ML estimates for real and hypothetical materials (not first-principles results).

With ML-r²SCAN, we obtain for NiSb on AlAs(001) an interface energy of 1.0 J/m². With ML-r²SCAN, we obtain for Hf₅Sn₃ in contact with GaN (101̄0) an interface energy of 0.0 J/m².